| compound | symmetry | theory | birefringence Δn at 589 nm |
|---|---|---|---|
| praseodymium phosphate | P21/c | ML-r2SCAN shifted to the HSE06 gap | 0.048 |
| YCrTeO6 | P-31c | ML-r2SCAN+U shifted to the HSE06 gap | 0.092 |
| Ba2PbUO6 | Fm-3m | ML-r2SCAN shifted to the HSE06 gap | 0.0098 |
| K4HgAt4 | I4/m | ML-r2SCAN shifted to the HSE06 gap + SOC | 0.029 |
| NaMnF5 | Pmmn | ML-r2SCAN+U shifted to the HSE06 gap | 0.078 |
| AuAlS2 | P63/mmc | ML-r2SCAN shifted to the HSE06 gap | 0.39 |
| RbCsTeS2 | P21/m | ML-r2SCAN shifted to the HSE06 gap + SOC | 1.10 |
| Na2BeTe2 | Ibam | ML-r2SCAN+rVV10 shifted to the HSE06 gap | 0.113 |
| CsIn(SO4)2 | C2/m | ML-r2SCAN shifted to the HSE06 gap | 0.0186 |
| GaMo2O2Cl7 | Pmmn | ML-r2SCAN+U+rVV10 shifted to the HSE06 gap | 0.185 |
| K2B2Sb2Au2S13 | R-3c | ML-r2SCAN+rVV10 shifted to the HSE06 gap | 0.39 |
| B18H14Se | C2/c | ML-r2SCAN+rVV10 shifted to the HSE06 gap | 0.131 |
| MnCrSeO6 | P21212 | ML-r2SCAN shifted to the HSE06 gap | 0.202 |
| In4BaI4 | I4/m | ML-r2SCAN shifted to the HSE06 gap + SOC | 0.32 |
| Ba24Ti8Se5S35 | I4/mcm | ML-r2SCAN+rVV10 shifted to the HSE06 gap | 0.039 |
| ordered Rb0.75Li0.25H | Cmmm | ML-r2SCAN shifted to the HSE06 gap | 0.0062 |
| AgCu2PO4 | P4/n | ML-r2SCAN+rVV10 shifted to the HSE06 gap | 0.109 |
| Au2GeS3 | Cmc21 | ML-r2SCAN+rVV10 shifted to the HSE06 gap | 0.33 |
| C6H10Cl4CuN8 | P21/c | ML-r2SCAN+rVV10 shifted to the HSE06 gap | 0.247 |
| NaPbInCl6 | P-31c | ML-r2SCAN+rVV10 shifted to the HSE06 gap | 0.0099 |
| SrAgScSe3 | Pnma | ML-r2SCAN shifted to the HSE06 gap | 0.148 |
| Ca2MnO2Br2 | C2/m | ML-r2SCAN+rVV10 shifted to the HSE06 gap | 0.059 |
| RbAgSnBr6 | P312 | ML-r2SCAN+rVV10 shifted to the HSE06 gap | 0.044 |
| NaLi3C4O8 | C2 | ML-r2SCAN shifted to the HSE06 gap + SOC | 0.212 |
| Ni4CuRe2O12 | C2/m | ML-r2SCAN shifted to the HSE06 gap | 0.090 |
| CoMnB2O5 | P-1 | ML-r2SCAN+U shifted to the HSE06 gap | 0.088 |
| Ba6Y2In4O15 | P2/c | ML-r2SCAN shifted to the HSE06 gap | 0.029 |
| CaP3Pb6Br2Cl3 | P3121 | ML-r2SCAN+rVV10 shifted to the HSE06 gap | 0.32 |
| K6SP2F3 | C2/m | ML-r2SCAN+rVV10 shifted to the HSE06 gap | 0.60 |
| RbTbCu2F8 | I422 | ML-r2SCAN shifted to the HSE06 gap | 0.028 |
| Rb5LiO2Te | P4/mmm | ML-r2SCAN+rVV10 shifted to the HSE06 gap | 0.046 |
| K4LaNp2ScP4O21 | C2/m | ML-r2SCAN shifted to the HSE06 gap | 0.056 |